S₆Ta₃V in No. 182 by ML-DFT-r2SCAN → plasma energy 0.78 eV
magnesium chromate(VI) (MgCrO₄) in No. 65 by ML-r²SCAN+U and PBEsol+U → static dielectric constant ε_0 40.8
Sr3CaH4O in P4/mmm, (111) surface by ML-r²SCAN+rVV10 → E_surf 0.57 J m⁻²
CrO₇RbV₂ in No. 5 by ML-r²SCAN+U → electron band mass 3.2 m₀
CaBrO₄·H₂O in No. 15 by ML-DFT-r2SCAN → static dielectric constant ε_0 7.0
C₃Fe₄Sr in No. 123 by ML-DFT-r2SCAN → shear modulus μ 68 GPa
a-Ga₃₄S₆₆ by an ML model of a learned potential → specific mass 3.03 g/cc
a-SiO₂/a-HfO₂ (oxide layer: 50% Pr + 50% Ge) by ML-DFT-r2SCAN (remark: a learned potential made the glass; this method failed a lab check; the HfO2 is largely crystalline) → Vth change -0.343 V
PtTe contact to BiOCl monolayer by ML-r²SCAN+rVV10 → work of separation without relaxation 0.23 J m⁻²
In₂O₄Sn in No. 61 by ML-DFT-r2SCAN (remark: without LO-TO splitting) → ω_max(Γ) 642 cm-1
film of ScNi₂Ga on ZnO(0001) by ML-DFT-r2SCAN → interfacial energy -3.10 J m⁻²
a-SiTiOxNy (Si:Ti = 76:24, O:N = 62:38) by ML-DFT-HSE06 (remark: a learned potential made the glass) → estimated gap with tail states 2.98 eV
CoCr2O4 in I41/amd, (101) surface, from the bulk band edges by ML-DFT-HSE06 → ionization potential 5.24 eV
YScCo2Ge2 in P-3m1 by ML-DFT-r2SCAN → enthalpy of formation -0.63 eV/atom
In₃S₂Sb₃Se₄Te₂ in No. 1, temperature: 300 K by ML-r²SCAN+rVV10 → phonon thermal conductivity of the isotopically pure crystal 0.91 W m-1 K-1
Pt₃S₆Tb in No. 182 by ML-DFT-r2SCAN → plasma energy 1.96 eV